# Neural-network predictions for real and hypothetical materials (not first-principles results)

According to ML-r2SCAN+rVV10, the (10-1) face of C<sub>13</sub>H<sub>14</sub>FIN<sub>2</sub> (space group P-1, no. 2) has a surface energy σ of 0.10 J/m^2.
According to an ML model of the study of adsorption in HSE06+D4 (starting from r2SCAN's structures), the (103) face of Co<sub>2</sub>Ge<sub>2</sub>Pu (space group I4/mmm, no. 139) has an E<sub>ads</sub>(H) from HSE06+D4 of -0.29 eV.
At the ML-r²SCAN level, the (111) face of In<sub>3</sub>RbS<sub>5</sub> (space group P2/m, no. 10) shows a valence band maximum below the vacuum level of 5.35 eV.
According to ML-r²SCAN, Cu<sub>23</sub>La<sub>21</sub>Pd<sub>12</sub>Te (space group P-3m1, no. 164) has an ω<sub>p</sub> of 2.25 eV.
At the ML-HSE06+D3 level, FeO<sub>3</sub>Zr (space group R-3, no. 148) shows a formation energy from the elements of -2.73 eV/atom.
At the ML model of a dielectric-dependent hybrid with spin–orbit coupling level, the Ba<sub>0.5</sub>Pb<sub>0.5</sub>SnO<sub>3</sub>/LaAl<sub>0.5</sub>Ga<sub>0.5</sub>O<sub>3</sub> heterojunction on YInO<sub>3</sub>(001) (remark: this method failed a lab check) shows a conduction band offset of LaAl<sub>0.5</sub>Ga<sub>0.5</sub>O<sub>3</sub> with respect to Ba<sub>0.5</sub>Pb<sub>0.5</sub>SnO<sub>3</sub> of 2.29 eV.
According to ML-r2SCAN+rVV10, ZrGeTeSe3 (space group Cmc21) has an average electron effective mass of 0.54 m₀.
At the ML-r²SCAN level, BaMnSe<sub>4</sub>Sr<sub>2</sub> (space group Cmcm, no. 63) shows an electronic part of the relative permittivity at the r²SCAN level of 5.03.
At the ML model of a dielectric-dependent hybrid with spin–orbit coupling level, BaHf0.75Ti0.25O3/Y0.5Bi0.5ScO3 on BaZr0.75Ti0.25O3(001) (remark: this method failed a lab check) shows a valence band offset of BaHf<sub>0.75</sub>Ti<sub>0.25</sub>O<sub>3</sub> with respect to Y<sub>0.5</sub>Bi<sub>0.5</sub>ScO<sub>3</sub> of -0.84 eV.
According to ML-HSE06 with spin–orbit coupling, Al0.8125Ga0.1875As/Al0.1875Ga0.8125P on InP(001) (remark: this method failed a lab check) has a valence band offset of Al<sub>0.8125</sub>Ga<sub>0.1875</sub>As with respect to Al<sub>0.1875</sub>Ga<sub>0.8125</sub>P of -0.15 eV.
According to ML-r²SCAN, the CoSi/β-Ga<sub>2</sub>O<sub>3</sub>(-201) interface has an interface energy of 0.88 J/m^2.
According to ML-r²SCAN, the (010) face of InLiO<sub>4</sub>Si (space group Pnma, no. 62) has a valence band maximum below the vacuum level of 6.65 eV.